Formula	Method	Remark	Formation energy per atom [eV atom⁻¹]
a-Se75Ge18Te7	ML-r2SCAN+D3	a learned potential made the glass	-0.06
amorphous Si61Y16Sc15Ti8 oxide	ML-r2SCAN	a learned potential made the glass	-3.18
amorphous Si82La18 oxynitride with 30% N	ML-r2SCAN	a learned potential made the glass	-2.43
amorphous Sb96Sr4 oxide	ML-r2SCAN	a learned potential made the glass	-1.80